- As-doped Ta at 900 K: ML-DFT (r2SCAN) segregation free energy at grain boundaries (ΔF_seg) -1.42 eV
- rhombohedral Li8AsNb7O24 (space group R3), Li-on-As antisite defect (Li_{As}): ML-r²SCAN with HSE06 band edges (remark: further charges may be stable) ε(1-/0) − E_v 1.53 eV
- tetragonal Pm3Sn2N6(1 0 3) surface (space group I4/mmm): ML-DFT (r2SCAN) surface energy per unit area 1.04 J m-2
- tetragonal Sn4Se5 (space group I4/m): ML-r²SCAN+rVV10 predicted energy band gap 0.00 eV
- rhombohedral Zr4Tl2C3 (space group R-3m): ML-DFT (r2SCAN) predicted energy band gap 0.00 eV
- In0.75Al0.1875Ga0.0625As/In0.625Al0.3125Ga0.0625As interface grown on In0.0625Ga0.9375Sb(001): ML-HSE06+SOC (remark: this method failed a lab check) conduction band lineup (second layer measured from the first layer) 0.16 eV
- Ta (space group Im-3m), dilute Mg solute: ML-DFT (r2SCAN) solution energy referenced to the solute's elemental chemical potential 1.17 eV
- Ca4AlTlGaBSe10 (space group P-421m), Ga on Al's site, in the growth that favours it most: ML-r²SCAN+rVV10 with HSE06 band edges (remark: further charges may be stable) energy of defect formation with the Fermi level at the gap centre -0.03 eV
- triclinic Ba24AuZr5O36(2 0 1) surface (space group P1): ML-DFT (r2SCAN) VBM depth below vacuum 2.87 eV
- orthorhombic Sr4Mg3Al3Sn2Au8 (space group C222): ML-DFT (r2SCAN) bulk modulus B 68 GPa
- Ca2Ac2O5 (space group Pnma), (100) surface: ML-RPBE adsorption energy of atomic oxygen at the GGA-RPBE level 1.26 eV
- WIr3 on AlP(001): ML-DFT (r2SCAN) interfacial energy 1.20 J m-2
- monoclinic Sr2Fe3Si3N8 (space group C2): ML-DFT (r2SCAN) bulk modulus B 146 GPa
- C14H14O2Sn2 (space group P-1): ML-r²SCAN+rVV10 electron band mass 3.1 m0
- triclinic C20H10I2N2 (space group P-1): ML-hybrid DFT (HSE06) predicted energy band gap 2.10 eV
- Cs3CaYB2O8 (space group P21/c): ML-DFT (r2SCAN) electron band mass 2.76 m0
- Be4Sn3GeN8 (space group P21/c), (001) surface: ML-DFT (r2SCAN) VBM depth below vacuum 5.53 eV
- rhombohedral Mg3La5N7 (space group R3m): ML-DFT (r2SCAN) rigidity modulus 52 GPa
- Ge6CuGa (space group R-3): ML-DFT (r2SCAN) bulk modulus B 71 GPa
- Ti5Al2C3(0001) (R-3m)/ScAlN2(010) (Pmc21) [wurtzite (10-10)] stack, fit 3: ML-r²SCAN+rVV10 with HSE06 band edges (remark: this method failed a lab check) Schottky barrier Φ_n 1.44 eV
- tetragonal La15Al4In8H4Br8 (space group I4/mcm): ML-r²SCAN+rVV10 bulk modulus B 50.5 GPa
- GaAsSb (Sb fraction 0.1875)/InAlAs (In fraction 0.75) interface grown on GaAs(001): ML-HSE06+SOC (remark: this method failed a lab check) conduction band lineup (second layer measured from the first layer) -0.22 eV
- C14H11N3O5 (space group P-1), O migration by the vacancy mechanism, charge: -2, path: the easiest: ML-r²SCAN on a learned potential's paths diffusion energy barrier 0.97 eV
- Ba0.5Sr0.5Hf0.25Sn0.75O3/BaHf0.75Ti0.25O3 on LaGa0.25Sc0.75O3(001): an ML model of a dielectric-dependent hybrid+SOC (remark: this method failed a lab check) conduction band lineup (second layer measured from the first layer) -0.27 eV